rhombohedral Ba3Lu4O9 (barium lutetium oxide) (R32) was studied in ML-r2SCAN0 (remark: without LO-TO splitting), where its highest zone-center phonon equals 719 cm-1. Within ML-DFT (r2SCAN), Nb2Mn3Ru (R-3m) is found to have a plasma frequency of 2.08 eV. Within ML-DFT (r2SCAN), Dy2Hf6Ge2Pd8Au3 (Cmcm) (remark: 4f levels left out) is found to have a predicted band gap of 0.00 eV. Within ML-PBEsol+U, triclinic Ca2Mn4TeWO14 (P-1) (remark: without LO-TO splitting) is found to have a highest zone-center phonon of 804 cm-1. triclinic BAsS4 (P-1) was studied in ML-hybrid DFT (HSE06), where its predicted band gap equals 2.57 eV. Mg7Pt9 (I4/mmm) was studied in ML-DFT (r2SCAN), where its predicted band gap equals 0.00 eV. A neutral O-site vacancy in tetragonal Ra2HfO4 (radium hafnium oxide) (I4/mmm) (O-rich) was studied in ML-DFT (r2SCAN), where its formation energy equals 6.70 eV. Ni(001) on thortveitite-structured Sc2Si2O7(111) was studied in ML-r2SCAN+rVV10 with HSE06 band edges, where its electron barrier equals 2.20 eV. Within an ML model of a dielectric-dependent hybrid+SOC, a β-In0.25Al0.75GaO3/β-Ga1.5In0.5O3 heterostructure, pseudomorphic on β-Al0.25In0.25Ga1.5O3(−201) (remark: this method failed a lab check) is found to have an electron barrier from the first layer into the second of -0.61 eV. Within ML-DFT (r2SCAN), cubic La3Ga5O12 (lanthanum gallium garnet) (Ia-3d) is found to have a shear modulus of 75 GPa. Within ML-DFT (r2SCAN), a (110) slab of monoclinic Na2CuIn3 intermetallic (Cm) is found to have a surface energy of 0.49 J/m2. Within ML-DFT (r2SCAN), orthorhombic TaPtB3 (tantalum platinum boride) (Cmcm) is found to have a shear modulus of 106 GPa. Within ML-r2SCAN with hybrid band edges, amorphous Ta0.9Tb0.1O2.4 on 4H-SiC (remark: a learned potential made the glass; this method failed a lab check; 4f levels left out) is found to have an electron barrier of 0.35 eV. Within ML-r2SCAN+rVV10, glassy Hf0.7Y0.3O0.208N1.094 (remark: a learned potential made the glass) is found to have a density of 8.63 g/cm³. Cu2NiF8 (P21/c) was studied in ML-r2SCAN+U, where its hole mass equals 9.0 m_e. orthorhombic TbO(NO3) (Aem2) was studied in ML-r2SCAN+rVV10, where its electron effective mass equals 3.7 m_e.